Learned estimates of DFT results for real and hypothetical materials

Within ML-r2SCAN with HSE06's shift, indium-aluminum-selenium glass (20 at.% In, 17 at.% Al and 63 at.% Se) (remark: a learned potential made the glass; this method failed a lab check) is found to have an estimated Tauc gap of 1.76 eV.

the interface of InGaAs (In fraction 0.0625) with InAsP (P fraction 0.875) grown on InAs(001) was studied in ML-HSE06+SOC (remark: this method failed a lab check), where its hole barrier from the first layer into the second equals 0.52 eV.

Within ML-r2SCAN, LaPb₂AgSe₄ [#74] is found to have an estimated band gap of 1.19 eV.

CaCrF5 [C2/c] was studied in ML-r2SCAN+U+rVV10, where its estimated band gap equals 3.21 eV.

Ca2ZnRuO5 [Cmc21] was studied in ML-r2SCAN, where its electron effective mass equals 5.7 electron masses.

La2Zn2Cu3P6Pt4 [Pbam] was studied in ML-r2SCAN, where its plasma frequency equals 2.68 eV.

Within ML-r2SCAN, KGa4Ag3S8 [Cmm2] (temperature: 300) is found to have a mean lattice thermal conductivity with one isotope of each element at 300 K by the Boltzmann equation in r2SCAN of 0.56 W/(m K).

KNiCO₃F [#2] was studied in ML-r2SCAN, where its electron effective mass equals 16.7 electron masses.

Within ML-r2SCAN, Sc4YN5 [I4/m] is found to have a shear modulus of 157 GPa.

RhLa₂Ca [#194] was studied in ML-r2SCAN, where its plasma frequency equals 2.54 eV.

Within ML-r2SCAN, Sc₂Te₃(100) [#70] is found to have a surface energy of 0.38 J/m².

RbOsB₂O₆ [#148] was studied in ML-HSE06, where its estimated band gap equals 2.52 eV.

Within ML-r2SCAN+rVV10 with HSE06 band edges, cubic TmAu(111)/half-Heusler NdPdBi(110) (remark: this method failed a lab check; 4f levels left out) is found to have an electron barrier of 0.32 eV.

Within ML-r2SCAN+rVV10, SbSI [#62] (at T = 300 K) is found to have an isotopically pure lattice thermal conductivity of 1.26 W/(m K).

Within ML-r2SCAN, Ag3Fe(PO4)2 [C2/m] is found to have a formation energy of -1.61 eV per atom.

Within ML-r2SCAN, from the Fermi surface, Al₄Ni₁₅Rh [#123] is found to have a mean plasma frequency of 3.41 eV.